Surrogate-model predictions

Q: What does ML-predicted r2SCAN+rVV10 give for P63/mmc TaS2(0001) on C2/m TaAs2(10-1)?
A: The interface separation energy is 0.5 J m-2.

Q: What does ML-predicted r2SCAN+rVV10 give for YPd3 (110) on a NbIr3 (100) substrate?
A: The interface separation energy is 4.3 J m-2.

Task: estimate the ML-predicted r2SCAN+rVV10 result for ThS2 (001) on a Fe2O3 (0001) substrate.
Answer: interface separation energy 1.6 J m-2

Q: What does ML-predicted r2SCAN+rVV10 give for VRh3 (100) on a ZrS2 (0001) substrate (remark: this method failed a lab check: work of separation)?
A: The interface separation energy is 2 J m-2.

Q: What does ML-predicted r2SCAN+rVV10 give for R-3 Mo3Te4(10-11) on R-3c GaF3(01-12) (remark: this method failed a lab check: work of separation)?
A: The interface separation energy is 0.5 J m-2.

Q: What does ML-predicted r2SCAN+rVV10 give for CuAl2 (211) on a Sr2NI (10-14) substrate (remark: this method failed a lab check: work of separation)?
A: The interface separation energy is 1.2 J m-2.

Task: estimate the ML-predicted r2SCAN+rVV10 result for ScB2 (11-20) on an Y2BiO2 (001) substrate.
Answer: interface separation energy 2.2 J m-2

Task: estimate the ML-predicted r2SCAN+rVV10 result for InVO4 (010) on a GaAs (110) substrate.
Answer: interface separation energy 1.2 J m-2

Q: What does ML-predicted r2SCAN+rVV10 give for Nb3Se4 (10-10) on a Cu3Al (100) substrate?
A: The interface separation energy is 1.4 J m-2.

Q: What does ML-predicted r2SCAN+rVV10 give for P213 RuGe(100) on Pnnm OsSb2(101)?
A: The interface separation energy is 2.7 J m-2.

Task: estimate the ML-predicted r2SCAN+rVV10 result for Hf2Si (001) on a BaNb4O6 (001) substrate.
Answer: interface separation energy 3 J m-2

Task: estimate the ML-predicted r2SCAN+rVV10 result for Pm-3m PrMg(100) on P63/mmc Nb4AlC3(0001).
Answer: interface separation energy 2.8 J m-2

Q: What does ML-predicted r2SCAN+rVV10 give for FeP2 (101) on a SrN2O6 (100) substrate?
A: The interface separation energy is 0.5 J m-2.

Task: estimate the ML-predicted r2SCAN+rVV10 result for Mo2N (101) on a Ga (001) substrate.
Answer: interface separation energy 3.8 J m-2

Task: estimate the ML-predicted r2SCAN+rVV10 result for Ti5Se4 (110) on a Cs2S (001) substrate (remark: this method failed a lab check: work of separation).
Answer: interface separation energy 0.6 J m-2

Task: estimate the ML-predicted r2SCAN+rVV10 result for NbPd3 (001) on a Cu2ZnGeSe4 (001) substrate (remark: this method failed a lab check: work of separation).
Answer: interface separation energy 2.2 J m-2

Task: estimate the ML-predicted r2SCAN+rVV10 result for Pd4S (001) on a Bi2Te2S (0001) substrate (remark: this method failed a lab check: work of separation).
Answer: interface separation energy 1.4 J m-2

Task: estimate the ML-predicted r2SCAN+rVV10 result for the Pt (111)/CaO (001) interface (remark: this method failed a lab check: a work of adhesion's change between two substrates).
Answer: work of interfacial separation per unit area 1.2 J m-2

Q: What does ML-predicted r2SCAN+rVV10 give for the Ti (0001)/OsB2 (110) interface (remark: this method has passed no lab check, and failed one on pairs that react)?
A: The work of interfacial separation per unit area is 5.5 J m-2.

Q: What does ML-predicted r2SCAN+rVV10 give for W2C (010) on an Ag (111) substrate?
A: The interface separation energy is 2.9 J m-2.

Q: What does ML-predicted r2SCAN+rVV10 give for cubic CdS (100) on a SiC (100) [F-43m] substrate?
A: The interface separation energy is 3.1 J m-2.

Q: What does ML-predicted r2SCAN+rVV10 give for PbCl2 (001) on a BP (100) substrate?
A: The interface separation energy is 0.3 J m-2.

Task: estimate the ML-predicted r2SCAN+rVV10 result for Co2Al9 (001) on a MoB (001) substrate.
Answer: interface separation energy 4 J m-2

Q: What does ML-predicted r2SCAN+rVV10 give for PtAl (110) on a TaSi2 (10-10) substrate?
A: The interface separation energy is 4.2 J m-2.